# Properties predicted by machine learning for real and hypothetical materials (not calculations)

When Sc8In9Ni4 [Cccm] is calculated with ML-r2SCAN, the intraband plasma frequency is 2.6 eV.

We ran ML-r2SCAN on a learned potential's paths on O migration by the vacancy mechanism in Y7InO12 [C2/c] (charge: -2, path: the easiest) and found that its activation barrier for hopping is 1.0 eV.

When the CuAu(101)/A-type sesquioxide-type La2O3(0001) interface is calculated with ML-r2SCAN+rVV10 with HSE06 band edges, the electron barrier height is 2.7 eV.

When the Ag(111)/fluorite-type SrF2(110) interface is calculated with ML-r2SCAN+rVV10 with HSE06 band edges, the electron barrier height is 4.3 eV.

When GaN/In0.125Al0.875N on Al0.1875Ga0.8125N(0001) is calculated with ML-HSE06 + SOC (remark: this method failed a lab check), the electron barrier from the first layer into the second layer is 0.6 eV.

When ML α-In2Se3 (octahedral In down) contacted by As(01-12) is calculated with ML-r2SCAN+rVV10, the unrelaxed work of adhesion is 0.4 J/m².

When Si/Al0.625Ga0.375As0.6875P0.3125 on GaSb(001) is calculated with ML-HSE06 + SOC (remark: this method failed a lab check), the hole barrier from the first layer into the second layer is 0.3 eV.

When the Zn2V2O7(021)/Cu(110) interface, lattice match 2 is calculated with ML-r2SCAN+rVV10 (remark: this method failed a lab check), the interfacial work of separation is 1.3 J/m².

When Np4VMo [P6/mmm] is calculated with ML-LDA, the shear modulus of elasticity is 84 GPa.

When BaCa2Zn [P4mm] is calculated with ML-r2SCAN (remark: without LO-TO splitting), the highest-frequency Γ mode without LO–TO splitting is 154 cm⁻¹.

When the (10-10) surface of La3MnAlSe7 [P63] is calculated with ML-r2SCAN+rVV10, the ionization energy is 5.2 eV.

When the Ti2N(110)/hexagonal MoS2(0001) interface is calculated with ML-r2SCAN+rVV10 (remark: this method failed a lab check), the interfacial work of separation is 2.4 J/m².

We ran ML-HSE06 on an As atom occupying a Si lattice site (AsSi) in GeSi2O6 [C2/c] (remark: further charges may be stable) and found that its acceptor level (0/1-) above Ev is 4.1 eV.

When the Ga0.625In0.375As/InAs heterojunction (substrate: InAs(001)) is calculated with ML-HSE06 + SOC (remark: this method failed a lab check), the hole barrier from the first layer into the second layer is 0.2 eV.

We ran ML-r2SCAN on a neutral Ni vacancy (Vac(Ni)) in Ni3V2O8 (nickel orthovanadate) [P21/c] (Ni-rich conditions) and found that its formation energy is 4.7 eV.

When I4/mcm Ta2Si(101) on P2/c Lu2WO6(100) is calculated with ML-r2SCAN+rVV10 with HSE06 band edges (remark: this method failed a lab check), the electron barrier height is 0.5 eV.

When ZrO2 with a Re3Cr metal gate is calculated with ML-r2SCAN (remark: a learned potential made the glass), the unrelaxed W_sep is 3.0 J/m².

We ran ML-r2SCAN+rVV10 on the Co2FeAl(111)/TbHg(110) interface (remark: this method failed a lab check) and found that its interfacial work of separation is 3.3 J/m².

When TiV2Ga [P42/mmc] is calculated with ML-r2SCAN, the intraband plasma frequency is 2.4 eV.

We ran ML-r2SCAN+rVV10 on C8H9NO9Zn [P-1] and found that its formation energy per atom is -0.8 eV/atom.

We ran ML-r2SCAN on Ti2Ge18IrPt17 [P2/m] and found that its estimated bandgap is 0.0 eV.

We ran ML-r2SCAN+rVV10 on the CuPd(110)/TiSi2(111) (C49 type) interface (remark: this method failed a lab check) and found that its interfacial work of separation is 3.4 J/m².

We ran ML-HSE06 + SOC on the Zn0.4375Hg0.5625S/AlSb0.125As0.875 heterojunction (substrate: AlAs0.5P0.5(001)) (remark: this method failed a lab check) and found that its hole barrier from the first layer into the second layer is -0.8 eV.

When a (100) slab of RuAs3 [Im-3] is calculated with ML-r2SCAN, the vacuum work function is 5.0 eV.